Estimated by a model fitted to DFT

* CuAu(101) bonded to B-terminated W2B(001): ML-predicted r²SCAN+rVV10 (remark: this method has passed no lab check, and failed one on pairs that react) work of separation (WoS) 3.1 J/m^2
* FePt(100)/MoN(10-11) interface: ML-predicted r²SCAN+rVV10 work of interfacial separation 3.4 J/m^2
* Hf5Si3(0001)/LaBr3(10-10) interface: ML-predicted r²SCAN+rVV10 (remark: this method failed a lab check: work of separation) work of interfacial separation 1 J/m^2
* Hf2Te(001)/MgSe(100) interface: ML-predicted r²SCAN+rVV10 (remark: this method failed a lab check: work of separation) work of interfacial separation 0.8 J/m^2
* Im-3m Li(100) on I4/mmm Ca2ZnN2(001): ML-predicted r²SCAN+rVV10 (remark: this method failed a lab check: work of separation) work of interfacial separation 1.3 J/m^2
* Ir(100)/Na2HgO2(001) interface: ML-predicted r²SCAN+rVV10 (remark: this method failed a lab check: work of separation) work of interfacial separation 0.6 J/m^2
* AlB2-type YSi2(10-10)/LaMg2(110) interface: ML-predicted r²SCAN+rVV10 work of interfacial separation 2.2 J/m^2
* tetragonal MoO2(001)/AlB2-type YSi2(10-10) interface: ML-predicted r²SCAN+rVV10 work of interfacial separation 1.3 J/m^2
* FeNi3(111)/rhombohedral Ga2O3(0001) interface: ML-predicted r²SCAN+rVV10 (remark: this method failed a lab check: work of separation) work of interfacial separation 1.7 J/m^2
* P4/nmm HfSiS(001) on P63/mmc BaAgSb(10-10): ML-predicted r²SCAN+rVV10 (remark: this method failed a lab check: work of separation) work of interfacial separation 0.5 J/m^2
* Ca4Bi2O(001)/KZnF3(100) interface: ML-predicted r²SCAN+rVV10 work of interfacial separation 0.9 J/m^2
* Pt(111) bonded to HfSi(111): ML-predicted r²SCAN+rVV10 (remark: this method has passed no lab check, and failed one on pairs that react) work of separation (WoS) 4.5 J/m^2
* V2AlC(0001)/LaMg3(110) interface: ML-predicted r²SCAN+rVV10 work of interfacial separation 3 J/m^2
* NbP(001)/CaAg(010) interface: ML-predicted r²SCAN+rVV10 work of interfacial separation 2 J/m^2
* LaRh(010)/HoRh(110) interface: ML-predicted r²SCAN+rVV10 work of interfacial separation 1.8 J/m^2
* TaO2(110)/CoPt(100) interface: ML-predicted r²SCAN+rVV10 work of interfacial separation 2 J/m^2
* CuS(0001)/AuZn(100) interface: ML-predicted r²SCAN+rVV10 work of interfacial separation 1.9 J/m^2
* BiOI(001)/Ta3N5(001) interface: ML-predicted r²SCAN+rVV10 work of interfacial separation 0.4 J/m^2
* trigonal Si3N4(10-10)/Sr2Nb2O7(010) interface: ML-predicted r²SCAN+rVV10 work of interfacial separation 1.8 J/m^2
* V3Si(111)/Po(100) interface: ML-predicted r²SCAN+rVV10 work of interfacial separation 2.9 J/m^2
* V3B2(201)/Zr5Ge3(10-10) interface: ML-predicted r²SCAN+rVV10 work of interfacial separation 4.3 J/m^2
* tetragonal YSi2(101)/Cu2CdSiS4(010) interface: ML-predicted r²SCAN+rVV10 (remark: this method failed a lab check: work of separation) work of interfacial separation 1 J/m^2
* Cr3C2(001)/NbB2(0001) interface: ML-predicted r²SCAN+rVV10 work of interfacial separation 5.4 J/m^2
* Ni(111) bonded to NiSi2(111): ML-predicted r²SCAN+rVV10 (remark: this method has passed no lab check, and failed one on pairs that react) work of separation (WoS) 4 J/m^2